Task: estimate the ML-r2SCAN+rVV10 result for tetragonal PrOCl(001)/cubic SrTiO<sub>3</sub>(100) (remark: this method failed a lab check).
Answer: work of interfacial separation 0.57 J m-2

Task: estimate the ML-r2SCAN+rVV10 result for P4/mmm NbIr(101) on I41/amd YSi2(103) (remark: this method failed a lab check).
Answer: work of interfacial separation 3.41 J m-2

Q: What does ML-r2SCAN+rVV10 give for orthorhombic YSi(111)/cubic PbSe(110) (remark: this method failed a lab check)?
A: The work of interfacial separation is 1.11 J m-2.

Task: estimate the ML-r2SCAN+rVV10 result for fcc Pt(100)/TaN(10-10) (P-6m2) (remark: this method failed a lab check).
Answer: work of interfacial separation 2.80 J m-2

Task: estimate the ML-r2SCAN+rVV10 result for rhombohedral RbDyS<sub>2</sub>(0001)/cubic NaF(100) (remark: this method failed a lab check).
Answer: work of interfacial separation 0.14 J m-2

Task: estimate the ML-r2SCAN+rVV10 result for tetragonal Ni<sub>3</sub>P(110)/monoclinic Bi<sub>2</sub>In<sub>4</sub>S<sub>9</sub>(101), coincidence cell 3 (remark: this method failed a lab check).
Answer: work of interfacial separation 0.95 J m-2

Task: estimate the ML-r2SCAN+rVV10 result for wolframite InNbO<sub>4</sub>(110)/cubic ZnSe(110) (remark: this method failed a lab check).
Answer: work of interfacial separation 0.66 J m-2

Task: estimate the ML-r2SCAN+rVV10 result for cubic Ba<sub>2</sub>MgWO<sub>6</sub>(110)/tetragonal Si<sub>3</sub>Ge(112) [diamond structure (110)] (remark: this method failed a lab check).
Answer: work of interfacial separation 1.46 J m-2

Q: What does ML-r2SCAN+rVV10 give for Fm-3m CaS(100) on Fm-3m CaSe(100) (remark: this method failed a lab check)?
A: The work of interfacial separation is 0.70 J m-2.

Q: What does ML-r2SCAN+rVV10 give for rhombohedral Ba<sub>3</sub>Nb<sub>2</sub>O<sub>8</sub>(01-12)/cubic MgAl<sub>2</sub>O<sub>4</sub>(110) (remark: this method failed a lab check)?
A: The work of interfacial separation is 1.63 J m-2.

Q: What does ML-r2SCAN+rVV10 give for orthorhombic YSi(111)/Heusler Co<sub>2</sub>MnSn(111) (remark: this method failed a lab check)?
A: The work of interfacial separation is 3.64 J m-2.

Task: estimate the ML-r2SCAN+rVV10 result for cubic Ba<sub>3</sub>SnO(110)/cubic TiN(100), coincidence cell 2 (remark: this method failed a lab check).
Answer: work of interfacial separation 0.54 J m-2